La2ScSb2 [P4/mbm]; ML-r2SCAN+rVV10; Poisson ratio: 0.254
ZnGaCo4NiPd [P4/mmm]; ML-r2SCAN; Poisson ratio: 0.326
Ba3CdCo12O4 [Cmcm]; ML-r2SCAN; Poisson ratio: 0.323
Hg3O4Po [P2_1/c]; ML-r2SCAN; Poisson ratio: 0.322
ordered LiSr0.5Ca0.5 [F-43m]; ML-r2SCAN; Poisson ratio: 0.319
GaIrLu [Pnma]; ML-r2SCAN; Poisson ratio: 0.380
Ca2SmCo2Rh2C13 [R-3m]; ML-r2SCAN; Poisson ratio: 0.310
Mo2O8Rb3 [C2/c]; ML-r2SCAN+U; Poisson ratio: 0.317
GaN4Si [P4/mmm]; ML-r2SCAN; Poisson ratio: 0.320
Co2ScSn [P6_3/mmc]; ML-r2SCAN; Poisson ratio: 0.263
potassium difluorophosphate (KPO2F2) [Pnma]; ML-r2SCAN; Poisson ratio: 0.312
Sn2Y5Zr5 [Cmmm]; ML-r2SCAN; Poisson ratio: 0.278
Ca5O8 [C2/m]; ML-r2SCAN+U; Poisson ratio: 0.291
Ag12HgS6 [R-3]; ML-r2SCAN+rVV10; Poisson ratio: 0.416
S4ZnZr8 [I4/m]; ML-r2SCAN; Poisson ratio: 0.324
Al3AuIr2MgSr2 [Cmmm]; ML-r2SCAN; Poisson ratio: 0.311
Sb3Te2Se [P-3m1]; ML-r2SCAN+rVV10; Poisson ratio: 0.237
Sm3Cu2Ga9 [Immm]; ML-r2SCAN; Poisson ratio: 0.244
Cr6Mn2Pd [P6/mmm]; ML-r2SCAN; Poisson ratio: 0.208
Cu4Ho3Si4 [Immm]; ML-r2SCAN; Poisson ratio: 0.209
S5SiY7 [Cmcm]; ML-r2SCAN; Poisson ratio: 0.272
Ni2Sc8Se [C2/m]; ML-r2SCAN; Poisson ratio: 0.301
Co2Mg3Tb4 [P2/m]; ML-r2SCAN; Poisson ratio: 0.281
InO6TeTl [P321]; ML-r2SCAN; Poisson ratio: 0.337
Lu5Li [P-62m]; ML-r2SCAN; Poisson ratio: 0.223
Cd2ZnSe3 [Imm2]; ML-r2SCAN+rVV10; Poisson ratio: 0.355
Bi18Ca4Cu2La2Ni [P3]; ML-r2SCAN; Poisson ratio: 0.369
Cu3GaMnPt8 [Cmmm]; ML-r2SCAN; Poisson ratio: 0.347
CoO9Pd2Tl3 [P-3m1]; ML-r2SCAN+U; Poisson ratio: 0.328
As2Ba2NNi2 [C2/m]; ML-r2SCAN; Poisson ratio: 0.286
Bi16P8Sc3Y21 [Cm]; ML-r2SCAN+rVV10; Poisson ratio: 0.247
C4HfY3 [Cmmm]; ML-r2SCAN; Poisson ratio: 0.234